## MgPt$_2$Rh (Cmmm)
ML-r2SCAN results
imaginary part of the dielectric constant due to interband transitions at 1.25 eV: 30.9

## GaGdSi$_2$ (Cmcm)
ML-r2SCAN results
abs((N_↑ − N_↓)/(N_↑ + N_↓)) at E$_F$: 0.4 %

## GeY (I4$_1$/amd)
ML-r2SCAN results
unscreened plasma energy of the conduction electrons: 2.96 eV

## CoCr$_{10}$Ga$_2$Ge$_3$Ni$_2$ (Cm)
ML-r2SCAN results
maximum plasma frequency: 2.00 eV

## ZrAu5 (P-62m)
ML-r2SCAN results
imaginary part of the dielectric constant due to interband transitions at 1.5 eV: 18.3

## Br$_6$K$_3$RbTl$_2$ (C2/m)
ML-r2SCAN+rVV10 results
estimated smallest same-k valence-to-conduction gap with SOC: 3.81 eV

## Ag$_3$HfHg$_{10}$In$_2$Sr$_2$ (P4/nmm)
ML-r2SCAN results
transverse sound velocity: 1.22 km/s

## Ga$_3$PtSc$_2$ (Pmm2)
ML-r2SCAN results
fraction of incident sunlight absorbed by an opaque specimen: 44.2 %

## SrPdZn2Al (Imm2, No. 44)
ML-r2SCAN results
real part of the relative permittivity at 633 nm: -16.6

## Ba4GdPd3O12 (C2/m)
ML-r2SCAN results
μ$_{0M}$: 0.262 T

## At$_3$CsRb$_2$ (Ccce)
ML-r2SCAN shifted to the HSE06 gap with spin–orbit coupling results
estimated energy difference ΔE (absorption onset minus band gap): 0.065 eV

## As$_2$AuMg$_2$Pd (P$\bar{6}$m2)
ML-r2SCAN results
elastic anisotropy (universal index): 2.26